Output of a DFT surrogate for real and hypothetical materials.

1. La3Ti on a-HfO2, with 2 interfacial O atoms per nm²: ML-r²SCAN (remark: a learned potential made the glass; this method failed a lab check) eWF 3.30 eV
2. InB3N4 (space group Cm): ML-r²SCAN modulus of rigidity (G) 118 GPa
3. WSb (space group P-6m2), (0001) surface: ML-r²SCAN r²SCAN ΔE_ads(S) -2.35 eV
4. orthorhombic Be4NiO5 (space group Pca2_1, no. 29): ML-r²SCAN optical dielectric constant 3.66
5. rhombohedral In6Ga3Sn (space group R32, no. 155): ML-r²SCAN Drude plasma energy ħΩ_p 6.45 eV
6. monoclinic Y6C3N2 (space group C2/m, no. 12), neutral N monovacancy (V_N), nitrogen-rich environment: ML-r²SCAN energy of formation 3.26 eV
7. Mo5N6 (space group P63/mcm): ML-PBEsol modulus of rigidity (G) 207 GPa
8. rhombohedral CaNb2As2 (space group R-3m, no. 166): ML-r²SCAN bulk modulus K 106 GPa
9. cubic CsH(110)/trigonal ZrS2(0001): ML-r²SCAN+rVV10 with HSE06 band edges barrier height for holes going from CsH to ZrS2 1.17 eV
10. rhombohedral NaTlCl3 (space group R3, no. 146): ML-r²SCAN+rVV10 estimated energy gap 2.15 eV
11. crystalline MoZrC2 on a-HfO2, with 2 interfacial O atoms per nm²: ML-r²SCAN (remark: a learned potential made the glass; this method failed a lab check) eWF 3.88 eV
12. orthorhombic NdSb2 (space group Cmcm, no. 63): ML-r²SCAN+rVV10 (remark: 4f levels left out) estimated energy gap 0.00 eV
13. trigonal VCr6B9 (space group P3m1, no. 156): ML-r²SCAN enthalpy of formation -0.46 eV atom⁻¹
14. hexagonal Zr (space group P6_3/mmc, no. 194), isolated Mo impurity: ML-r²SCAN enthalpy of solution from the pure element 1.24 eV
15. cubic OCrAu (space group F-43m, no. 216): ML-r²SCAN, quasi-harmonic to first order r²SCAN orientation-averaged coefficient of linear thermal expansion at 300 K 10.6 10⁻⁶/K
16. VPt3 contact on InGaAs2(001): ML-r²SCAN with HSE06 band edges (remark: this method failed a lab check) Schottky barrier Φn 0.03 eV